crystal & space group & functional & result \\
\hline
K4Zr2NbClO8 & P4/n & ML-hybrid DFT (HSE06) & electronic permittivity 3.25 \\
Cd2F14Zn5 & C2/c, no. 15 & ML-hybrid DFT (HSE06) & electronic permittivity 2.34 \\
ordered CuIn0.5Al0.5Se2 & I-4, no. 82 & ML-r2SCAN and r2SCAN+rVV10 & electronic permittivity 8.4 \\
ordered Cs0.5Rb1.5TiF6 & P6_3mc, no. 186 & ML-hybrid DFT (HSE06) & electronic permittivity 2.12 \\
CoFe13MgNa7O26 & R3m, no. 160 & ML-hybrid DFT (HSE06) & electronic permittivity 4.37 \\
BaMoN4Sr2 & Pmn2_1, no. 31 & ML-hybrid DFT (HSE06) & electronic permittivity 4.70 \\
Ce2O4Sr & Cc, no. 9 & ML-r2SCAN+U and HSE06 & electronic permittivity 4.22 \\
CsO8Sb3 & P2_1/c, no. 14 & ML-DFT (r2SCAN) & electronic permittivity by r2SCAN 3.42 \\
Ga2O4Sn & Ama2, no. 40 & ML-r2SCANh & electronic permittivity 3.70 \\
AlCd9In2Li3Mg3O18 & P1, no. 1 & ML-DFT (r2SCAN) & electronic permittivity by r2SCAN 4.17 \\
As2Cs2Si & Ibam, no. 72 & ML-hybrid DFT (HSE06) & electronic permittivity 5.43 \\
Na2HfMoO6 & Cmc21 & ML-DFT (r2SCAN) & electronic permittivity by r2SCAN 3.29 \\
Ga2S5 & Cc & ML-r2SCAN and r2SCAN+rVV10 & electronic permittivity 5.60 \\
F2O6P2S & P-3, no. 147 & ML-hybrid DFT (HSE06) & electronic permittivity 2.23 \\
As8Ca3O6P6 & P-3, no. 147 & ML-DFT (r2SCAN) & electronic permittivity 6.52 \\
YBi6Cl5O8 & Pmm2 & ML-DFT (r2SCAN) & electronic permittivity 5.39 \\
CrTlO3 & Pna21 & ML-hybrid DFT (HSE06) & electronic permittivity 6.24 \\
As2CaCoFeO10 & P-1, no. 2 & ML-hybrid DFT (HSE06) & electronic permittivity 4.40 \\
AgBiCu2F8 & I422, no. 97 & ML-r2SCAN and HSE06 & electronic permittivity 2.76 \\
AlAsCaO & P6_3mc, no. 186 & ML-hybrid DFT (HSE06) & electronic permittivity 5.73 \\
ordered MgTe0.8Se0.2 & P3m1, no. 156 & ML-r2SCAN and r2SCAN+rVV10 & electronic permittivity 4.82 \\
KMoNbO6 & P2_1/m, no. 11 & ML-DFT (r2SCAN) & electronic permittivity by r2SCAN 4.00 \\
ordered In0.5Al0.5F3 & P312, no. 149 & ML-r2SCAN0 & electronic permittivity 2.02 \\
AsGa2N3 & Imm2, no. 44 & ML-DFT (r2SCAN) & electronic permittivity 6.14 \\
CsLiTe & P4/nmm, no. 129 & ML-r2SCAN and r2SCAN+rVV10 & electronic permittivity 4.27 \\
SrAlTaO5 & C2/c & ML-DFT (r2SCAN) & electronic permittivity 3.67 \\
CsSe3S3 & P21 & ML-hybrid DFT (HSE06) & electronic permittivity 4.93 \\
K2MnO6Ti2 & I4/mmm, no. 139 & ML-DFT (r2SCAN) & electronic permittivity by r2SCAN 4.13 \\
MgZnS2 & P-4m2 & ML-B3LYP & electronic permittivity 4.38 \\
AgGa3InSSe4 & Immm, no. 71 & ML-r2SCAN and r2SCAN+rVV10 & electronic permittivity 7.87 \\
AuBiGa2O6 & P2_1, no. 4 & ML-r2SCAN+U & electronic permittivity 5.51 \\
SnCl4·2H2O & Pbcn, no. 60 & ML-r2SCANh & electronic permittivity 2.66 \\